Surrogate-model predictions

| compound | method | remark | W_sep [J m⁻²] |
|---|---|---|---|
| I4/mmm WSi2(110) with a P-6m2 ZrTe(10-10) overlayer | ML-r2SCAN+rVV10 | - | 1.21 |
| P-3m1 BaMg2Sb2(0001) on Fm-3m PbF2(111) | ML-r2SCAN+rVV10 | - | 0.9 |
| R-3m Sb2Te2Se(0001) with a Fd-3m ScNi2(111) overlayer | ML-r2SCAN+rVV10 | this method failed a lab check: work of separation | 2.13 |
| Fm-3m Ca(110) with a Pm-3m ScAl3(110) overlayer | ML-r2SCAN+rVV10 | - | 1.75 |
| P-3m1 Sc2C(0001) on Pnnm RuP2(010) | ML-r2SCAN+rVV10 | this method failed a lab check: work of separation | 3.45 |
| Cmcm TiSi2(001) with a P63/mmc TiSe(10-10) overlayer | ML-r2SCAN+rVV10 | - | 1.83 |
| Pnnm CuSe2(101) on Immm Na2PtO2(010) | ML-r2SCAN+rVV10 | this method failed a lab check: work of separation | 0.78 |
| I4/mcm Ta2B(101) with an I4/mmm VNi3(101) overlayer | ML-r2SCAN+rVV10 | - | 5.82 |
| rock salt-type ZrN(110)/La(001) interface | ML-r2SCAN+rVV10 | this method has passed no lab check, and failed one on pairs that react | 2.85 |
| C2/c Nb2O5(100) with a Pm-3m LaCd(111) overlayer | ML-r2SCAN+rVV10 | this method failed a lab check: work of separation | 2.14 |
| Fm-3m ErAs(100) with a Fm-3m TaC(100) overlayer | ML-r2SCAN+rVV10 | - | 1.25 |
| R-3m RbSmSe2(0001) with an Im-3m W(110) overlayer | ML-r2SCAN+rVV10 | this method failed a lab check: work of separation | 0.36 |
| Pnma Pd3B(001) on Pnma YFeO3(100) | ML-r2SCAN+rVV10 | this method failed a lab check: work of separation | 2.21 |
| P63/mmc Ti2AlN(0001) with an I4/mcm Hf2Si(101) overlayer | ML-r2SCAN+rVV10 | - | 3.95 |
| Fm-3m KF(100) with a Pbcn FeAl3Si2(001) overlayer | ML-r2SCAN+rVV10 | this method failed a lab check: work of separation | 0.62 |
| P63/mmc CuS(0001) with an Imm2 Cu2GeTe3(101) overlayer | ML-r2SCAN+rVV10 | - | 0.91 |
| C49-type HfSi2(101)/TiN(001) interface | ML-r2SCAN+rVV10 | this method has passed no lab check, and failed one on pairs that react | 1.5 |
| P63/mmc Tm(0001) with a Pbam Ru5Si3(110) overlayer | ML-r2SCAN+rVV10 | - | 4.34 |
| Pnma CaZrO3(001) with a Pm-3m ThTe(100) overlayer | ML-r2SCAN+rVV10 | this method failed a lab check: work of separation | 2.09 |
| R-3m KLaTe2(0001) with a Fm-3m HfO2(111) overlayer | ML-r2SCAN+rVV10 | - | 0.26 |
| R-3m PdCoO2(0001) on P42/mnm MoO2(100) | ML-r2SCAN+rVV10 | - | 2.51 |
| Fm-3m HoAs(100) with a Fdd2 Y3Ge5(001) overlayer | ML-r2SCAN+rVV10 | - | 1.24 |
| Pm-3n Nb3Te(110) on R-3c LaAlO3(11-20) | ML-r2SCAN+rVV10 | this method failed a lab check: work of separation | 2.29 |
| Cu(001) on Ca-ended CaZrO3(010) (orthorhombic perovskite structure) | ML-r2SCAN+rVV10 | this method failed a lab check: a work of adhesion's change between two substrates | 1.11 |
| Pm-3m PbTiO3(100) on Pm-3m CsCl(110) | ML-r2SCAN+rVV10 | - | 0.61 |
| TaN-ended TaN(10−11) (tungsten carbide type)/Pt(111) interface | ML-r2SCAN+rVV10 | this method has passed no lab check, and failed one on pairs that react | 3.7 |
| Fd-3m Si(111) on R-3c Cr2O3(0001) | ML-r2SCAN+rVV10 | - | 2.17 |
| Fm-3m K2O(111) with a Pm-3m MgPd(100) overlayer | ML-r2SCAN+rVV10 | this method failed a lab check: work of separation | 0.6 |
| Fd-3m LaRh2(100) on P4/mmm BaNb4O6(100) | ML-r2SCAN+rVV10 | - | 2.81 |
| P-6c2 BaTiSi3O9(0001) with a Pm-3n V3Ge(111) overlayer | ML-r2SCAN+rVV10 | this method failed a lab check: work of separation | 2.12 |
| P21 HfZrO4(10-2) [ferroelectric hafnia (210)] with an Immm CsS(011) overlayer | ML-r2SCAN+rVV10 | - | 1.01 |
| rutile-type MgF2(100)/Bi(0001) interface | ML-r2SCAN+rVV10 | this method failed a lab check: a work of adhesion's change between two substrates | 0.2 |